Estimates, from a fitted model

# ML-estimated atomic volume [Å³ per atom]; ML-estimated Debye characteristic temperature [kelvins]; ML-estimated tensile modulus [gigapascals]; ML-estimated polycrystalline shear modulus [GPa]; ML-estimated highest optical phonon frequency [cm⁻¹]
As15I2K3, 30 165 25.0 10 292
Nd2O15Pr2SSe6, 16.0 280 66 26 922
BaK7Lu2O30Sb15, 18.7 233 41.6 17 723
GdMgTe4, 30 204 56 23 219
Br3CsH4MnO2, 19.7 172 19.3 7.7 2217
Cu5Mn3O26Si9, 11.3 498 116 45 1067
Co2MoO7Se (P21/c), 13.0 339 75 29 965
C2CoCrF5N3 (Imma), 13.8 312 44.8 18 1846